Please note that all values here are machine-learned estimates of the indicated method's results, not actual calculations or measurements. Some random noise has been added.

For a complex of one Bi atom in place of a host C atom and the W interstitial at nearest-neighbour separation in 4H-SiC, the association energy (energy released on pairing, with all species neutral) at the ML-HSE06 level of theory is 0.4 eV.
Next is one H atom in place of a host C atom and Ag occupying one Si site on neighbouring sites in 3C-SiC (remark: all defects neutral), where ML-HSE06 puts the pair binding energy at 2.8 eV.
In this work, the pair binding energy (energy of the isolated neutral defects minus that of the neutral pair) for the Ta_Mo substitutional defect with Cu at a site normally held by Mo as its nearest neighbour in monolayer MoSe2 at the ML-HSE06 level is about 0.7 eV.
The binding energy (cost of moving the two defects far apart, all species neutral) for Bi on the O sublattice next to O at an interstitial site in In2O3, according to ML-HSE06, is about 3.0 eV.
The pair binding energy (neutral charge states, negative if unbound) that ML-HSE06 assigns to the nearest-neighbour pair of one P atom in place of a host W atom and an extra Co atom on the monolayer in monolayer WSe2 is 4.32 eV.
ML-HSE06 | the nearest-neighbour pair of Au substituting for In and the Cr-on-Ga substitution in In0.5Ga0.5As, with In and Ga in alternate (001) planes (the real alloy is mostly random) | binding energy (drop in energy from two distant neutral defects to one neutral pair) | about 0.6 eV
We report the ML-HSE06 association energy (energy released on pairing, with all species neutral) for a pair of adjacent defects in zinc-blende ZnS comprising a single S vacancy and one P atom in place of a host S atom as 2.95 eV.
Property: binding energy (drop in energy from two distant neutral defects to one neutral pair); system: a single Sb atom replacing In and the Ti interstitial in adjacent positions in the InP (F-43m) lattice; ML-HSE06 value: about 0.8 eV.
Estimated neutral complex binding energy for a complex of the Al interstitial and substitutional Cr on the Al site at nearest-neighbour separation in θ-Al2O3 (ML-HSE06): 1.8 eV.
Checked the ML-HSE06 neutral complex binding energy for substitutional C on the O site as a nearest neighbour of the Fe-on-Y substitution in Y2O3 (Ia-3) and got 3.3 eV.
The ML-HSE06 prediction for the pair binding energy of the first-neighbour pair formed by the N_i defect and a vacancy on the Sc sublattice in Sc2O3 (Ia-3) (remark: all defects neutral) is 3.9 eV.
Our ML-HSE06 estimate of the binding energy (cost of moving the two defects far apart, all species neutral) for the nearest-neighbour pair of the Al interstitial and one Ag atom in an interstitial position in bulk 2H-WSe2 is about 0.17 eV.
For S occupying one N site and interstitial Cl on neighbouring sites in wurtzite GaN, we find the ML-HSE06 defect binding energy (pair and separate parts all uncharged, positive means bound) to be 2.0 eV.
Using ML-HSE06, we find that the defect-pair binding energy for the H interstitial and the Ru_i defect on neighbouring sites in monoclinic HfO2 (remark: all defects neutral) is about 1.6 eV.
The binding energy (energy released when two neutral defects form a neutral pair) obtained with ML-HSE06 for a vacancy on the O sublattice and one Cr atom in an interstitial position in adjacent positions in the θ-Al2O3 lattice is 3.6 eV.
